crystal  symmetry  system  method  result
Y3OsO7  C2221, No. 20  -  ML-r2SCAN shifted to the HSE06 gap  refractive index at 589 nm (along c) 2.33
La4Zn2SnAs  P4/nmm, No. 129  -  ML-r2SCAN  resistivity times mean free path 31.8 ×10⁻¹⁶ Ω m²
MgCd3O4  I-4, No. 82  at 300 kelvin  ML-r2SCAN+rVV10  lattice thermal diffusivity 3.82 mm²/s
Zn7MnIn16O32  P-43m  -  ML-r2SCAN  largest longitudinal d 0.7 pC/N